Machine-learning estimates, not calculations

* monoclinic HfO2, C on O's site next to interstitial Co: ML-estimated HSE06 (remark: shallow levels aren't counted) energy of the +8/+6 transition below the conduction band bottom 4.14 eV
* α-quartz SiO2, substitutional Sn on the Si site in the first coordination shell of a vacancy left by a missing O atom: estimated HSE06 pair binding energy (Sn_Si(-1) + v_O(0) → Sn_Si–v_O(-1)) 1.89 eV